Within ML-PBEsol+U, Mg4Sb2O (I4/mmm) is found to have a static relative permittivity of 32.